Within ML-r2SCAN, trigonal SrZrAu2Mn2 (P-3m1) is found to have an estimated electronic band gap of 0.00 eV.
Within ML-r2SCAN, monoclinic YMg11Au (C2/m) is found to have an estimated electronic band gap of 0.00 eV.
CdSeO4 (I41/amd) was studied in ML-r2SCAN, where its estimated electronic band gap equals 2.85 eV.
Within ML-r2SCAN, Y3Pt2Cu (P4/mmm) is found to have an estimated electronic band gap of 0.00 eV.
Gd2MoO5 (C2/c) was studied in ML-r2SCAN, where its estimated electronic band gap equals 0.54 eV.
Within ML-r2SCAN, Lu2Ni4SnP3 (P4mm) is found to have an estimated electronic band gap of 0.00 eV.
Within ML-r2SCAN, Gd12Y4O3F (R3m) is found to have an estimated electronic band gap of 0.00 eV.
Ir2Au3 (Pmmn) was studied in ML-r2SCAN, where its estimated electronic band gap equals 0.00 eV.
monoclinic GeGaSb4 (Cm) was studied in ML-r²SCAN+rVV10, where its estimated electronic band gap equals 0.00 eV.
BaY3Al8 (P4/mmm) was studied in ML-r2SCAN, where its estimated electronic band gap equals 0.00 eV.
Within ML-r2SCAN, monoclinic In8Sb6As3S7 (Cm) is found to have an estimated electronic band gap of 0.00 eV.
BaTa3O8 (Cmmm) was studied in ML-r2SCAN, where its estimated electronic band gap equals 0.00 eV.